Estimates, from a fitted model

Each compound, then its ML-estimated fundamental gap [electron-volts]
LiAg<sub>5</sub>(AsS<sub>4</sub>)<sub>2</sub> 1.95
Tl<sub>2</sub>Cd<sub>3</sub>Te<sub>4</sub> (C2/c) 1.32
FeGaO(PO<sub>4</sub>) 3.68
Ge0.9Ga0.1C 2.25
Nd3Te(ClO2)3 3.64
Ge<sub>0.8</sub>In<sub>0.2</sub>Sb<sub>2</sub>Te<sub>4</sub> 0.43
Rb2TaPd3Se6 1.19
As2S1.5Se3.5 1.84
KV<sub>2</sub>I<sub>2.55</sub>P<sub>0.45</sub>O<sub>13</sub> (Ima2) 2.32
Tl<sub>2</sub>AlGaTe<sub>4</sub> 1.13
Cs3Mn0.5Co0.5O3 1.57
V<sub>0.9</sub>Co<sub>0.1</sub>O<sub>2</sub> 1.24
Mg<sub>4</sub>Sb<sub>3</sub> 0.73
NaGePS<sub>4</sub> (Pnnm) 2.78
BiS<sub>1.96</sub>Se<sub>0.04</sub> 1.16
Y<sub>2</sub>B(VO<sub>4</sub>)<sub>3</sub> 3.27